Approximate values: calculated results with some random noise added.

With exchange and correlation described by approximate HSE, the binding energy (neutral pair from neutral constituents, positive = bound) for a missing oxygen atom complexed with a strontium dopant on a lanthanum site in A-La₂O₃ is about 3.96 eV.
The approximate HSE functional places the binding energy (neutral pair from neutral constituents, positive = bound) for a magnesium dopant on an indium site complexed with an aluminum dopant on an indium site in bixbyite In₂O₃ (Ia3̄) at about 0.09 eV.
With approximate HSE, the binding energy (neutral pair from neutral constituents, positive = bound) for Ti on Mo's site next to interstitial H in 2H-MoS2 (P63/mmc) is 1.61 eV.
Our approximate HSE estimate of the binding energy (neutral pair from neutral constituents, positive = bound) for an antimony dopant on a silicon site complexed with an antimony dopant on a silicon site in zinc blende Si₀.₅Ge₀.₅ (F4̄3m, an ordered alloy) is -0.50 eV.
Our approximate HSE estimate of the binding energy (neutral pair from neutral constituents, positive = bound) for S on O's site next to interstitial Zn in wurtzite ZnO (P63mc) is about 0.13 eV.
For a system consisting of a missing magnesium atom complexed with a nitrogen dopant on an oxygen site in MgO (remark: N_O–v_Mg can rearrange into a lower defect), the approximate HSE binding energy (neutral pair from neutral constituents, positive = bound) is 2.27 eV.
What does approximate HSE give for the binding energy (neutral pair from neutral constituents, positive = bound) of a missing nitrogen atom complexed with a carbon dopant on a nitrogen site in GaN? about 2.6 eV.
Within approximate HSE, the binding energy (neutral pair from neutral constituents, positive = bound) for O on S's site next to W on Mo's site in 2H-MoS2 (P63/mmc) comes to -0.15 eV.
Applied to hydrogen in an interstitial position complexed with a gallium dopant on an aluminum site in theta-Al₂O₃, approximate HSE gives the binding energy (neutral pair from neutral constituents, positive = bound) as about 0.29 eV.
Here the binding energy (neutral pair from neutral constituents, positive = bound) for a carbon dopant on an arsenic site complexed with a carbon dopant on an arsenic site in AlAs is given by approximate HSE as about -0.46 eV.
For reference, the approximate HSE binding energy (neutral pair from neutral constituents, positive = bound) for a tin dopant on an indium site complexed with a phosphorus-on-indium antisite in InP is 0.18 eV.
